Properties predicted by machine learning for materials that may not exist (not first-principles results)

compound, space group, system, functional, remark, result
"PbTiO3/Sr0.5Ca0.5Zr0.75Ti0.25O3 heterostructure, coherently strained to (001)-oriented Ba0.5Pb0.5HfO3", -, -, an ML model of a dielectric-dependent hybrid + SOC, this method failed a lab check, electron barrier from PbTiO3 into Sr0.5Ca0.5Zr0.75Ti0.25O3 1.03 eV
MnGaB, Pmmn, "Ga vacancy migration, path: the easiest", ML-r²SCAN on a learned potential's paths, -, migration barrier 0.56 eV
KSr5Ti4TaVN12, P4mm, -, "ML-r²SCAN, quasi-harmonic to first order", -, mean linear thermal expansion coefficient at 300 K from r2SCAN 8.2 ppm/K
NaGd2Ag3P3Se6, Pc, (010) surface plane, ML-r2SCAN, -, E_surf 0.43 J/m^2
Mg2In2Se5, P-3m1, -, ML-r²SCAN+rVV10, -, "isotope-pure κph at T = 300 K, averaged over directions (BTE, r2SCAN) 3.4 W m-1 K-1"
MgHgGe2As4, I-4, V_Hg, ML-HSE06, further charges may be stable, acceptor ionization energy (0/1-) 0.08 eV
Dy2MgAs2S13, I4, at 300 K, ML-r2SCAN, -, lattice thermal conductivity without isotope scattering 0.60 W m-1 K-1
Ba5Ta24SiO66, P1, -, ML-r2SCAN, -, estimated VBM–CBM gap 2.11 eV
SrGeO3/PbTi0.5Ge0.5O3 on Y0.5Bi0.5Sc0.5Lu0.5O3(001), -, -, an ML model of a dielectric-dependent hybrid + SOC, this method failed a lab check, hole barrier from SrGeO3 into PbTi0.5Ge0.5O3 -0.79 eV
PbMoO3, Pm-3m, (211) surface plane, ML-r2SCAN, -, work function Φ 4.16 eV
amorphous SiBPOx (Si:B:P = 63:24:13), -, -, ML-r2SCAN, a learned potential made the glass, zero-frequency dielectric constant 3.82
Ac6YCrPt6O24, Pnma, -, ML-r²SCAN+U and HSE06, -, static k value 16.6
ScN, Fm-3m, Zr_Sc, ML-HSE06, further charges may be stable, (1+/0) thermodynamic transition level above the valence band edge 0.87 eV
Tl(0001) (P63/mmc) on a ScAlN2(010) (Pmc21) [wurtzite (10-10)] substrate, -, -, ML-r²SCAN+rVV10, this method failed a lab check, work of separation W_sep 1.08 J/m^2
film of V3Ir on diamond(111), -, -, ML-r2SCAN, -, interfacial energy 3.58 J/m^2
Sr3Nd2In2Bi2O12, P21/c, -, ML-r2SCAN, without LO-TO splitting, highest-frequency Γ mode without LO–TO splitting 627 1/cm